Estimated by a model fitted to DFT

Within surrogate r2SCAN+rVV10, barium(110)/rhodium silicide (110) (FeSi type) (remark: this method has passed no lab check, and failed one on pairs that react) is found to have an interfacial cleavage energy of 2.07 J m-2.
Within surrogate r2SCAN+rVV10, the niobium disilicide (0001)/magnesium iodide (0001) interface (remark: this method failed a lab check: work of separation) is found to have a work of separation (WoS) of 0.41 J m-2.
Within surrogate r2SCAN+rVV10, the zirconium(10-10)/titanium(10-11) interface is found to have a work of separation (WoS) of 3.82 J m-2.
the boron suboxide (0001)/YNiSb(100) interface was studied in surrogate r2SCAN+rVV10, where its work of separation (WoS) equals 2.54 J m-2.